Output of a DFT surrogate for possibly hypothetical materials (not calculations):

compound, symmetry, case, method, defect formation energy [eV]
Sc4SeS3, Cmmm, "neutral S vacancy, S-rich", ML-r2SCAN, 4.41